Estimates for ideal, clean interfaces

Ni (111) [Fm-3m]/Mg (0001) [P63/mmc] interface; ML-predicted r²SCAN+rVV10; W_sep: 3 J m⁻²
Fm-3m LuN(100) on P42/mnm SnO2(110); ML-predicted r²SCAN+rVV10; W_sep: 1.5 J m⁻²
Pm-3n Nb3Au(111) on P4/nmm CuMnAs(100); ML-predicted r²SCAN+rVV10; W_sep: 3.2 J m⁻²
P63/mmc ZrNi3(0001) on Imma BaAg2(011); ML-predicted r²SCAN+rVV10; W_sep: 2.1 J m⁻²
K2SnCl6 (110) [Fm-3m]/ZnSe (110) [F-43m] interface; ML-predicted r²SCAN+rVV10; W_sep: 0.2 J m⁻²
P-6m2 WC(10-10) on P63/mmc V2GaC(0001); ML-predicted r²SCAN+rVV10; W_sep: 6.4 J m⁻²
Cmcm ZrSi2(010) on P63/mmc Ru(10-10); ML-predicted r²SCAN+rVV10; W_sep: 5.3 J m⁻²
TmIn3 (110) [Pm-3m]/GdScO3 (100) [Pnma] interface; ML-predicted r²SCAN+rVV10 (remark: this method failed a lab check: work of separation); W_sep: 1.5 J m⁻²
MoTe2 (0001) [P63/mmc]/SrZn2P2 (0001) [P-3m1] interface; ML-predicted r²SCAN+rVV10; W_sep: 0.4 J m⁻²
PdHg (101) [P4/mmm]/W (110) [Im-3m] interface; ML-predicted r²SCAN+rVV10; W_sep: 3.4 J m⁻²
Ba2NF (01-12) [R-3m]/Sr4As2O (001) [I4/mmm] interface; ML-predicted r²SCAN+rVV10; W_sep: 0.7 J m⁻²
Pm-3m RuAl(110) on Fm-3m PbS(100); ML-predicted r²SCAN+rVV10 (remark: this method failed a lab check: work of separation); W_sep: 1.8 J m⁻²
P3121 IrGe4(10-11) on P21/m ZrTe3(001); ML-predicted r²SCAN+rVV10; W_sep: 0.5 J m⁻²
I4/mmm Sr4P2O(001) on P-3m1 MgBr2(0001); ML-predicted r²SCAN+rVV10; W_sep: 0.3 J m⁻²
P63/mmc Ta2GaC(0001) on Fm-3m NaF(100); ML-predicted r²SCAN+rVV10 (remark: this method failed a lab check: work of separation); W_sep: 0.4 J m⁻²
MgWO4 (110) [P2/c]/BaMgF4 (010) [Cmc21] interface; ML-predicted r²SCAN+rVV10; W_sep: 0.7 J m⁻²
Nb2B3 (010) [Cmcm]/Y2GeO5 (10-1) [C2/c] interface; ML-predicted r²SCAN+rVV10 (remark: this method failed a lab check: work of separation); W_sep: 2.3 J m⁻²
YPd3 (100) [Pm-3m]/Nd2O2Se (01-11) [P-3m1] interface; ML-predicted r²SCAN+rVV10 (remark: this method failed a lab check: work of separation); W_sep: 1.4 J m⁻²
PbI2 (0001) [P63mc]/NaCl (110) [Fm-3m] interface; ML-predicted r²SCAN+rVV10; W_sep: 0.2 J m⁻²
Ni3Sn4 (100) [C2/m]/NdBO3 (100) [Pnma] interface; ML-predicted r²SCAN+rVV10 (remark: this method failed a lab check: work of separation); W_sep: 1.3 J m⁻²
Hf (10-10) [P63/mmc]/LuIr2 (100) [Fd-3m] interface; ML-predicted r²SCAN+rVV10; W_sep: 5.1 J m⁻²
Ba2OTe (001) [P4/nmm]/ZrO2 (001) [P42/nmc] interface; ML-predicted r²SCAN+rVV10; W_sep: 0.7 J m⁻²
F-43m LiZnN(100) on P21/c ZrO2(11-1); ML-predicted r²SCAN+rVV10; W_sep: 1 J m⁻²
HfS3 (001) [P21/m]/RuP2 (010) [Pnnm] interface; ML-predicted r²SCAN+rVV10; W_sep: 0.4 J m⁻²
ZrB12 (110) [Fm-3m]/Ni3P (100) [I-4] interface; ML-predicted r²SCAN+rVV10; W_sep: 3.8 J m⁻²
P42/mnm TaO2(110) on P21/m Ir4Si5(001); ML-predicted r²SCAN+rVV10; W_sep: 2 J m⁻²
W (111) [Im-3m]/Nb5B6 (010) [Cmmm] interface; ML-predicted r²SCAN+rVV10; W_sep: 4.8 J m⁻²
Sr2B2O5 (100) [P21/c]/CaCrO4 (110) [I41/amd] interface; ML-predicted r²SCAN+rVV10; W_sep: 0.7 J m⁻²
P4132 Nb3Al2C(110) on Pm-3m HoHg(110); ML-predicted r²SCAN+rVV10; W_sep: 2.9 J m⁻²
Ti3AlC2 (0001) [P63/mmc]/In6S7 (100) [P21/m] interface; ML-predicted r²SCAN+rVV10 (remark: this method failed a lab check: work of separation); W_sep: 3.2 J m⁻²
I4/mcm Ta2Ni(211) on C2/m Pt3Si(11-1); ML-predicted r²SCAN+rVV10; W_sep: 4.8 J m⁻²
Ta-ended Ta2B (001) covered by Zr (0001); ML-predicted r²SCAN+rVV10 (remark: this method has passed no lab check, and failed one on pairs that react); W_sep: 4 J m⁻²